Estimated by a model fitted to DFT

| crystal | method | interfacial work of separation [J/m²] |
|---|---|---|
| cubic YbIn(110) on a cubic LaMg3(111) substrate | estimated r²SCAN+rVV10 | 1.8 |